| compound | space group | functional | ρλ along the most favorable axis [×10⁻¹⁶ Ω m²] |
|---|---|---|---|
| Zr₂ScNb₃IrPd | P4/mmm | ML-r²SCAN | 9.4 |
| Nb₃Ga₂B₄ | Immm | ML-r²SCAN | 12.0 |
| Ca₄Ag₂Bi | R3̄m | ML-r²SCAN | 28.0 |
| Fe₄VAl₃ | P4/mmm | ML-r²SCAN | 17.9 |
| Zr₆NiTe₁₆Ru | Amm2 | ML-r²SCAN+rVV10 | 32.9 |
| Y5ScS4 | I4/m | ML-r²SCAN | 19.0 |
| SrCu₂Zn | R3̄m | ML-r²SCAN | 9.2 |
| LaHfGa₄Cu₂ | Cmcm | ML-r²SCAN | 15.9 |